Learned estimates of DFT results (not calculations):

glassy Sn₁₈.₄Hf₈.₃Al₈O₆₅.₃ | ML-r2SCAN+rVV10 (remark: a learned potential made the glass) | Young's modulus: 142 GPa
melt-quenched amorphous La–Si–Ti–Hf–O (20.2 at.% La, 8.4 at.% Si, 5.5 at.% Ti, 2.6 at.% Hf and 63.3 at.% O) | ML-r2SCAN+rVV10 (remark: a learned potential made the glass) | Young's modulus: 85 GPa
amorphous Ge73Zr27 oxide | ML-r2SCAN+rVV10 (remark: a learned potential made the glass) | Young's modulus: 66 GPa
glassy lutetium-germanium-tellurium (50 at.% Lu, 26 at.% Ge and 24 at.% Te) | ML-r2SCAN+rVV10 (remark: a learned potential made the glass) | Young's modulus: 62 GPa
glassy Zn₂₃.₅B₁₄.₄Si₅.₇O₅₆.₄ | ML-r2SCAN+rVV10 (remark: a learned potential made the glass) | Young's modulus: 72 GPa
glassy Al₂₃.₂B₁₆.₈O₆₀ | ML-r2SCAN+rVV10 (remark: a learned potential made the glass) | Young's modulus: 104 GPa
glassy Si₂₃.₃P₅.₃Al₄.₇O₆₆.₈ | ML-r2SCAN+rVV10 (remark: a learned potential made the glass) | Young's modulus: 66 GPa
amorphous Ga18Sb19Se52S11 | ML-r2SCAN+rVV10 (remark: a learned potential made the glass) | Young's modulus: 24.5 GPa
glassy gallium-silicon-selenium (10 at.% Ga, 18 at.% Si and 72 at.% Se) | ML-r2SCAN+rVV10 (remark: a learned potential made the glass) | Young's modulus: 15.1 GPa
glassy Ge₃₁Ti₂.₃O₆₆.₇ | ML-r2SCAN+rVV10 (remark: a learned potential made the glass) | Young's modulus: 43.6 GPa
amorphous Hf48Sc27Al13La12 oxide | ML-r2SCAN+rVV10 (remark: a learned potential made the glass) | Young's modulus: 133 GPa
melt-quenched amorphous iron-tungsten-boron (79 at.% Fe, 16 at.% W and 5 at.% B) | ML-r²SCAN (remark: a learned potential made the glass; the modulus is about 15% above a fully relaxed glass's) | Young's modulus: 160 GPa
glassy boron-carbon (18 at.% B and 82 at.% C, 3.020 g/cc) | ML-r2SCAN+rVV10 (remark: a learned potential made the glass) | Young's modulus: 636 GPa
amorphous Si30Zn26Al24Sr20 oxide | ML-r2SCAN+rVV10 (remark: a learned potential made the glass) | Young's modulus: 76 GPa
glassy aluminum-carbon-nitrogen-hydrogen (48 at.% Al, 16 at.% C, 18 at.% N and 18 at.% H, 2.020 g/cc) | ML-r2SCAN+rVV10 (remark: a learned potential made the glass) | Young's modulus: 140 GPa
glassy In₂₁Sn₁₁.₄Zr₄.₄O₆₃.₂ | ML-r2SCAN+rVV10 (remark: a learned potential made the glass) | Young's modulus: 116 GPa
glassy Si₂₄.₆Y₆.₁Ca₄.₂Al₃.₅O₄₉.₃N₁₂.₃ | ML-r2SCAN+rVV10 (remark: a learned potential made the glass) | Young's modulus: 102 GPa
amorphous Ni47Y46Ta7 | ML-r²SCAN (remark: a learned potential made the glass; the modulus is about 15% above a fully relaxed glass's) | Young's modulus: 55 GPa
amorphous Sc55Hf36Y9 oxide | ML-r2SCAN+rVV10 (remark: a learned potential made the glass) | Young's modulus: 140 GPa
amorphous Zr59Cr41 oxynitride with 50% N | ML-r2SCAN+rVV10 (remark: a learned potential made the glass) | Young's modulus: 140 GPa
glassy Zr₁₆.₉Hf₁₁.₉Ti₉.₆O₃₀.₈N₃₀.₈ | ML-r2SCAN+rVV10 (remark: a learned potential made the glass) | Young's modulus: 156 GPa
glassy W₁₅.₉Zr₆.₉Zn₅.₁Bi₂.₁O₆₉.₉ | ML-r2SCAN+rVV10 (remark: a learned potential made the glass) | Young's modulus: 53 GPa
glassy Y₂₅.₁Mg₁₆La₇.₃O₂₅.₈N₂₅.₈ | ML-r2SCAN+rVV10 (remark: a learned potential made the glass) | Young's modulus: 96 GPa
glassy Te₂₃Al₁₂.₄O₆₄.₆ | ML-r2SCAN+rVV10 (remark: a learned potential made the glass) | Young's modulus: 56 GPa